Surrogate-model predictions

According to surrogate r²SCAN+rVV10, TiRu(110) [Pm3̄m]/Nb₃Sn(110) [Pm3̄n] has an ideal work of separation of 4.79 J/m^2.
According to surrogate r²SCAN+rVV10, TmIn₃(110) [Pm3̄m]/MoO₃(100) [Pnma] (remark: this method failed a lab check: work of separation) has an ideal work of separation of 2.23 J/m^2.
According to surrogate r²SCAN+rVV10, RuSb₂(010) [Pnnm]/RbF(100) [Fm3̄m] has an ideal work of separation of 0.23 J/m^2.
At the surrogate r²SCAN+rVV10 level, Co₂MnSi(110) [Fm3̄m]/YGe(111) [Cmcm] shows an ideal work of separation of 2.65 J/m^2.